These calculated values have been blurred a little, so none is exact

According to approximate DFT-HSE06, Y on Hf's site next to interstitial Cu in monoclinic HfO2 (P21/c) has an E_b (positive if bound) for (Y_Hf–Cuᵢ)•• formed from Y_Hf′ + Cuᵢ••• of 1.19 eV.
At the approximate DFT-HSE06 level, a phosphorus-for-nitrogen substitution neighboring a sulfur-for-nitrogen substitution (P_N–S_N) in wurtzite GaN (P6₃mc) shows an E_b (positive if bound) for Fermi level at the conduction band minimum of -0.13 eV.
At the approximate DFT-HSE06 level, a germanium-for-aluminum substitution neighboring a vacancy on the aluminum sublattice (Ge_Al–V_Al) in alpha-Al₂O₃ (remark: Ge_Al–v_Al(+2) can rearrange into a lower defect; the host may rearrange around Ge_Al–v_Al(+2); Ge_Al–v_Al can rearrange into a lower defect; the host may rearrange around v_Al(+1); v_Al can rearrange into a lower defect) shows an E_b (positive if bound) for (Ge_Al–V_Al)•• formed from Ge_Al• + V_Al• of 0.65 eV.
At the approximate DFT-HSE06 level, a titanium-for-silicon substitution neighboring a vacancy on the silicon sublattice (Ti_Si–V_Si) in 4H-CSi (remark: Ti_Si–v_Si(-4) may not be converged; Ti_Si–v_Si can rearrange into a lower defect; v_Si can rearrange into a lower defect) shows an E_b (positive if bound) for (Ti_Si–V_Si)′′′′ formed from Ti_Si′ + V_Si′′′ of 0.39 eV.